A fitted model's guesses (not first-principles results).

## trigonal Hf9Zr3H2N4 in P-3, #147
ML-r2SCAN results
predicted band-gap energy: 0.00 eV